ML-HSE06+SOC predicts that the InAs1−xSbx (x = 0.1875)/MgS1−xSex (x = 0.6875) heterojunction, pseudomorphic on InP(001) (remark: this method failed a lab check) has a hole barrier from InAs0.8125Sb0.1875 into MgS0.3125Se0.6875 of 2.25 eV. ML-HSE06+SOC gives the ZnxCd1−xTe (x = 0.1875)/In0.25Al0.75As0.1875Sb0.8125 heterojunction, pseudomorphic on Al0.9375Ga0.0625Sb(001) (remark: this method failed a lab check) a hole barrier from Zn0.1875Cd0.8125Te into In0.25Al0.75As0.1875Sb0.8125 of -0.23 eV. ML-HSE06+SOC gives the AlxGa1−xSb (x = 0.875)/AlAs1−xSbx (x = 0.875) heterojunction, pseudomorphic on In0.875Ga0.125P(001) (remark: this method failed a lab check) a hole barrier from Al0.875Ga0.125Sb into AlAs0.125Sb0.875 of 0.18 eV. ML-HSE06+SOC predicts that In0.125Ga0.875As0.6875P0.3125/In0.1875Ga0.8125As on GaSb(001) (remark: this method failed a lab check) has a hole barrier from In0.125Ga0.875As0.6875P0.3125 into In0.1875Ga0.8125As of -0.02 eV.